* K2HgSe2 in C2/m, Gd on K's site: an ML model of the study of a defect (r²SCAN+rVV10, against HSE06's band edges, with one trapped carrier's self-interaction removed) (remark: further charges may be stable) ΔHf of the defect at EF = E_VBM + Eg/2 in its most favorable growth limit 1.44 eV
* C12H15N3S in #2: ML-HSE06 predicted bandgap 3.78 eV
* AcCoNi2 in R-3m, (10-14) surface: ML-PBEsol surface formation energy 1.44 J/m2
* Zn2Sn2As3P in #5, (1 1 0) slab, from the bulk band edges: ML-HSE06 ionisation energy 5.06 eV
* Ba3SiO5 (112) on top of Sr4P2O (001): ML-r²SCAN+rVV10 with HSE06 band edges valence band offset of the film with respect to the substrate -1.94 eV
* B9Sb5P9Ir in #157: ML-r²SCAN E_f -0.14 eV atom⁻¹
* La4CoGeCSe in #3: ML-r²SCAN+rVV10 plasma energy ħω_p 1.34 eV
* Sc2Si2O7 (010) on top of SrIn2P2 (0001): ML-r²SCAN+rVV10 with HSE06 band edges valence band offset of the film with respect to the substrate -3.93 eV
* crystalline MoVN2 gate electrode on a-HfO2: ML-r²SCAN (remark: a learned potential made the glass; this method failed a lab check) WF_eff 3.99 eV
* (SiO2)0.802(La2O3)0.12(Al2O3)0.078 glass: an ML model of a learned potential mass density ρm 3.13 g/cm3
* Ag2Se (silver selenide) in #66, (1 3 1) slab: ML-r²SCAN+U+rVV10 ionisation energy 5.57 eV
* Re3TcGe4O16 in #13, (1 0 0) slab, from the bulk band edges: ML-r²SCAN ionisation energy 5.84 eV
* V4Ir5Al in #123: ML-r²SCAN+rVV10 shear modulus μ 147 GPa
* crystalline MoScC2 gate electrode on a-HfSiO4: ML-r²SCAN (remark: a learned potential made the glass) unrelaxed work of separation 1.50 J/m2
* Hf3La gate electrode on a-ZrO2, with 2 interfacial O atoms per nm²: ML-r²SCAN (remark: a learned potential made the glass) unrelaxed work of separation 4.04 J/m2
* C18H18O4 in P-1, (011) surface, from the bulk band edges: ML-r²SCAN ionisation energy 5.55 eV
* Ba2InWO6 in #139: ML-HSE06 predicted bandgap 1.66 eV
* C24H26Ca2N4O10 in P-1, (01-1) surface, from the bulk band edges: ML-HSE06 ionisation energy 6.55 eV
* Sr2Hf3O8 in P3: ML-HSEsol predicted bandgap 5.97 eV
* (SiO2)0.876(B2O3)0.073(P2O5)0.051 glass: ML-r²SCAN+rVV10 (remark: a learned potential made the glass) material density 2.19 g/cm3
* Fe4RuSi5 in #123, (1 0 2) slab: ML-r²SCAN electron work function 4.86 eV
* single-layer PtSe2 in contact with Zn (0001): ML-r²SCAN+rVV10 unrelaxed work of separation W_sep 0.57 J/m2
* AlSiCN in Pmc21: ML-r²SCAN bulk modulus 216 GPa
* AlAs1−xPx (x = 0.25)/In0.375Al0.625As0.5Sb0.5 heterojunction grown on InP(001): ML-HSE06 + spin-orbit coupling (remark: this method failed a lab check) conduction band offset of the second layer with respect to the first layer 0.48 eV
* Ba5Ca2As3Ir2O8 in Cm: ML-r²SCAN (remark: without LO-TO splitting) maximum zone-center phonon frequency (no LO-TO splitting) 654 cm-1
* Y3RhIn2Al3 in #189: ML-r²SCAN predicted bandgap 0.00 eV
* WSi2O6 in #15, (1 0 0) slab, from the bulk band edges: ML-r²SCAN+U ionisation energy 5.54 eV
* YGa2 in #191, (10-11) slab: ML-RPBE RPBE adsorption energy of OH -1.20 eV
* ZnxMg1−xTe (x = 0.8125)/GaSb heterojunction grown on Hg0.5Mg0.5Se(110): ML-HSE06 + spin-orbit coupling (remark: this method failed a lab check) conduction band offset of the second layer with respect to the first layer -0.54 eV
* LiP2 in #14: ML-r²SCAN+rVV10 bulk modulus 37.8 GPa
* CsThSe2F in P21/m, Cs migration by the vacancy mechanism, charge: 1, path: the easiest: ML-r²SCAN+rVV10 on a learned potential's paths migration energy ΔEm 0.68 eV
* BaSr3Sn2Ge3O14 in #2: ML-r²SCAN electron effective mass m* 0.41 m_0